Properties predicted by machine learning for materials that may not exist.

- Ca2Pd3GeTl4 (No. 115): ML-DFT-r2SCAN light transmittance τ_v of a 10 nm layer 35.5 %
- Nb2MgZn2 (No. 127): ML-DFT-r2SCAN light transmittance τ_v of a 10 nm layer 21.7 %
- La3Al11 (No. 71): ML-DFT-r2SCAN light transmittance τ_v of a 10 nm layer 15.8 %
- Zr2Ga5Ir4Pd2 (No. 71): ML-DFT-r2SCAN light transmittance τ_v of a 10 nm layer 23.1 %
- CaLa3Si8 (No. 156): ML-DFT-r2SCAN light transmittance τ_v of a 10 nm layer 25.4 %
- Ba3Ga4SiRhAu4 (Pmn21): ML-DFT-r2SCAN light transmittance τ_v of a 10 nm layer 32.9 %
- La7Sn7SbPd26Au6 (No. 25): ML-DFT-r2SCAN light transmittance τ_v of a 10 nm layer 27.2 %
- Ce2MgPd2 (No. 127): ML-DFT-r2SCAN light transmittance τ_v of a 10 nm layer 32.7 %
- CaPd2In2 (No. 139): ML-DFT-r2SCAN light transmittance τ_v of a 10 nm layer 46.1 %
- NiGaSe2 (C2/c): ML-r2SCAN+rVV10 light transmittance τ_v of a 10 nm layer 50.0 %
- ZrZnIn (No. 186): ML-DFT-r2SCAN light transmittance τ_v of a 10 nm layer 28.2 %
- Sc13Al12Co4Cu3 (P4/mmm): ML-DFT-r2SCAN light transmittance τ_v of a 10 nm layer 23.0 %